formula & space group & method & ρ·λ [×10⁻¹⁶ Ω m²] \\
\hline
intermetallic Sr$_{3}$Pd$_{2}$Sc$_{3}$ & Cmcm & ML-DFT (r2SCAN) & 33.4 \\
intermetallic Ni$_{5}$CuGa$_{6}$ & Cmmm & ML-DFT (r2SCAN) & 9.2 \\
intermetallic LiMgRhGa & C2 & ML-DFT (r2SCAN) & 12.4 \\
RuTaBi & P42nm & ML-DFT (r2SCAN) & 30.1 \\
silver calcium antimonide (Ag$_{5}$Ca$_{6}$Sb) & Immm & ML-DFT (r2SCAN) & 22.2 \\
lanthanum palladium gallium nitride (LaPdGaN) & P4/nmm & ML-DFT (r2SCAN) & 17.6 \\
Ti2PuN2Sb2 & C2/m & ML-DFT (r2SCAN) & 36.4 \\
Ba$_{6}$Hf$_{3}$TiAl$_{12}$Si$_{9}$Pd$_{3}$ & P$\bar{6}$m2 & ML-DFT (r2SCAN) & 37.9 \\